Machine-learning estimates, not calculations

Formula, Case, Functional, Result
zinc-blende SiGe, "interstitial C next to interstitial N, an ordered alloy", ML-predicted HSE06, energy released by the reaction C_i(0) + N_i(-1) → C_i–N_i(-1) 2.04 eV
polar orthorhombic HfO2, substitutional Zr on the Hf site as a nearest neighbour of the Mo_Hf substitutional defect, ML-estimated HSE06, binding energy evaluated at the conduction band's bottom -0.31 eV